ML estimates for known or invented materials.

compound  space group  case  functional  median phonon lifetime (heat-carrying modes) [ps]
Cd<sub>12</sub>BeBa<sub>3</sub>Se<sub>16</sub>  No. 31  absolute temperature 300 K  ML-r2SCAN  14
Sb<sub>2</sub>GeO<sub>4</sub>  No. 62  absolute temperature 300 K  ML-r2SCAN+U  8
HgMnSe<sub>4</sub>C<sub>4</sub>N<sub>4</sub>  No. 82  absolute temperature 300 K  ML-r2SCAN  5
Sr2MnWO6  P21/c  at 300 K  ML-r2SCAN+U  7